Estimates, from a fitted model

# ML-estimated band gap E_g [eV]; ML-estimated volume modulus [GPa]; ML-estimated Debye temperature θ_D [kelvins]
Ga0.4Al0.6As0.76Sb0.24 1.64 70 337
PrCl₂.₃F₀.₇ 6.36 45.9 247
LiNb₀.₈Ta₀.₂O₃ (R3c, No. 161) 3.89 122 513
Ga3RhO6 2.93 210 541
Ca4P2(Mo2O7)3 1.86 104 434
AsEuSe3 1.05 41.9 192
Ba₂O₁₈Se₃V₄ 2.42 44.9 317
Sn₀.₉₅Ca₀.₀₅O₂ 3.96 205 540
MgSb₂H₂₄O₁₇.₁Cl₀.₉ 5.38 29.8 382
GeLi₂O₆Se 4.89 82 524
HgZnC4N3.9O0.1 5.43 20.8 167
Er3RhS6 1.51 93 290
MgMnO₆Sm₂ 2.42 164 479
RbMn0.9Co0.1O4 1.29 19.6 206
AsBrCd₃Se₄ 2.18 30.9 171
P₄Sn₃ 0.87 47.1 287
CuKO₄V 1.76 53 355
CuGa₀.₉₈In₀.₀₂S₂ 2.43 90 349
Si₀.₀₅Ge₀.₉₅ 0.77 75 370
Al₂CuSe₄ 1.75 49.5 248
Ni(Bi19O29)2 2.86 59 233
Be₃F₁₂Li₂Rb₂ 8.04 22.5 291
CaAl₁.₉₂In₀.₀₈Se₄ 3.65 38.0 256
In₀.₁Ga₀.₉P 2.24 84 420
SnS₀.₆₅Te₁.₃₅ 0.68 31.3 165
CsSi5BO12 7.75 79 556
CaZr₀.₀₃Si₀.₉₇O₃ 7.30 97 588
HfLi₈O₆ 6.05 90 652
Na₁.₉Li₀.₁MgH₁₀S₂O₁₃ 7.22 34.1 436
Zr₀.₂Hf₀.₈I₄ (Pa3̄, No. 205) 2.22 11.4 108
Rb2Al7H5O14 6.79 71 541
GaAs₀.₄₃P₀.₅₇ 2.03 81 390